Estimated by a model fitted to DFT

formula	symmetry	system	functional	result
In0.5Ga0.5As, with In and Ga in alternate (001) planes (the real alloy is mostly random)	-	V_Ga-Co_i pair	ML-predicted HSE06	Fermi-level-dependent binding energy at the valence band's top 1.66 eV
hafnon, HfSiO4	-	single Ag atom replacing Hf as a nearest neighbour of Y occupying one Hf site	estimated HSE06	complex binding energy for total charge +1 0.3 eV
Ge-I	-	nearest-neighbour pair of Te occupying one Ge site and one Ti atom in place of a host Ge atom	ML-HSE06	fixed-charge binding energy (q = +2) 0.27 eV
rhombohedral LaAlO3	-	single Na atom replacing La and one Mn atom in place of a host Al atom on neighbouring sites	surrogate HSE06	association energy for Mn_Al(+1) + Na_La(-2) → Mn_Al–Na_La(-1) 0.57 eV
β-Ga2O3	-	substitutional Ba on the Ga site paired with the Nb-on-Ga substitution at nearest-neighbour distance	ML-predicted HSE06	E_B (neutral) 2.89 eV
α-Al2O3	-	C on the O site beside Be replacing an Al atom	ML-HSE06	fixed-charge binding energy for Be_Al(-1) + C_O(-2) → Be_Al–C_O(-3) -0.69 eV
bulk 2H-WS2	-	one Re atom in place of a host W atom next to Ba occupying one W site	estimated HSE06	binding energy (positive if they attract) (Ba_W(-2) + Re_W(+1) → Ba_W–Re_W(-1)) 1.06 eV
Hf0.5Zr0.5O2 in hafnia's polar orthorhombic form, with Hf and Zr in alternate (001) planes	-	substitutional P on the Hf sublattice paired with a H atom at an interstitial site	estimated HSE06	neutral binding energy 3.48 eV
wurtzite ZnO	P63mc	substitutional Y on the Zn sublattice beside S at an O site	ML-estimated HSE06	pair binding energy for a Fermi level at the conduction band's bottom -0.18 eV
anatase TiO2	-	first-neighbour pair formed by one Cl atom in an interstitial position and Ge occupying one Ti site	surrogate HSE06	energy lowering upon pairing, Ge_Ti(0) + Cl_i(-1) → Ge_Ti–Cl_i(-1) 0.15 eV
bromellite (BeO)	-	S_O-Sc_Be complex	estimated HSE06	binding energy of the complex formed via S_O(0) + Sc_Be(+1) → S_O–Sc_Be(+1) 0.28 eV
bixbyite In2O3	-	chlorine on the oxygen site paired with iron replacing an indium atom	ML-estimated HSE06	Fermi-level-dependent binding energy at mid-gap 0.24 eV
quartz (SiO2)	P3221	Al_Si substitution next to Cu on the Si site	ML-estimated HSE06	pair binding energy (Al_Si(-1) + Cu_Si(-3) → Al_Si–Cu_Si(-4)) -2.2 eV
rutile SnO2	-	Li in place of one Sn atom next to Zn at a Sn site	ML-estimated HSE06	stabilization energy of the pair in Li_Sn(-1) + Zn_Sn(-1) → Li_Sn–Zn_Sn(-2) 1.02 eV
bulk hexagonal BN	-	Hf on B's site next to interstitial Cu	ML-estimated HSE06	defect-pair binding energy for Hf_B(0) + Cu_i(-1) → Hf_B–Cu_i(-1) 1.87 eV
bulk 2H-MoS2	-	phosphorus atom occupying a sulfur site paired with interstitial lithium	estimated HSE06	binding energy (Fermi level at the conduction band's bottom) 0.58 eV
monoclinic HfO2	-	complex of a Se atom occupying an O site and a K atom at an interstitial site	surrogate HSE06	energy lowering upon pairing, Se_O(+6) + K_i(+1) → Se_O–K_i(+7) -1.07 eV
diamond	-	Be on C's site next to interstitial Ni	ML-predicted HSE06	binding energy (Fermi level at mid-gap) 3.38 eV
baddeleyite (ZrO2)	-	Na_Zr-Si_O pair	surrogate HSE06	neutral binding energy 8.21 eV
wurtzite GaN	P63mc	substitutional Se on the N sublattice beside a Cd atom occupying a Ga site	estimated HSE06	defect-pair binding energy for Cd_Ga(0) + Se_N(+1) → Cd_Ga–Se_N(+1) 0.24 eV
β-Si3N4	P63/m	complex of lutetium at a silicon site and a vacancy on the nitrogen site	ML-estimated HSE06	complex binding energy with E_F at the conduction band's bottom 0.23 eV
fluorite CeO2	-	nearest-neighbor pair of Be in place of one Ce atom and Be replacing a Ce atom	surrogate HSE06	pair binding energy at total charge +2 1.27 eV
4H-SiC	-	Te_Si-N_i complex	ML-HSE06	energy gain upon Te_Si(+2) + N_i(0) → Te_Si–N_i(+2) -0.18 eV
zinc-blende GaAs	F-43m	nearest-neighbour configuration of Fe occupying one Ga site and Cl on the As sublattice	ML-HSE06	charge-neutral pair binding energy 1.41 eV
cuprite Cu2O	-	arsenic replacing a copper atom next to niobium replacing a copper atom	ML-estimated HSE06	complex binding energy, As_Cu(0) + Nb_Cu(+2) → As_Cu–Nb_Cu(+2) 0.44 eV
wurtzite AlN	-	Ta substituting for Al in the first coordination shell of N at an interstitial site	ML-HSE06	binding energy for Ta_Al(+2) + N_i(-1) → Ta_Al–N_i(+1) 2.47 eV
zinc-blende InP	-	complex of As at a P site and a Mn_i interstitial	estimated HSE06	neutral binding energy 0.12 eV
InGaZnO4	P2/m	nearest-neighbor pair of O in place of one In atom and Cd replacing a Ga atom, an ordered alloy	ML-estimated HSE06	pair binding energy for a Fermi level at the conduction band's bottom 0.1 eV
cubic Y2O3	Ia-3	nearest-neighbor pair of a W atom occupying an Y site and Si at an Y site	ML-estimated HSE06	fixed-charge binding energy (q = +2) 0.57 eV
zircon, ZrSiO4	-	one In atom in place of a host Zr atom paired with an extra Co atom between lattice sites at nearest-neighbour distance	ML-HSE06	pair binding energy at total charge -2 0.02 eV
hexagonal La2O3	-	nearest-neighbor pair of substitutional Si on the La sublattice and substitutional C on the La sublattice	ML-estimated HSE06	reaction energy gain for C_La(-3) + Si_La(+1) → C_La–Si_La(-2) 1.11 eV
litharge-type SnO	-	In occupying one Sn site in the first coordination shell of the Si-on-Sn substitution	surrogate HSE06	energy released by the reaction In_Sn(-1) + Si_Sn(0) + h⁺ → In_Sn–Si_Sn(0) 0.14 eV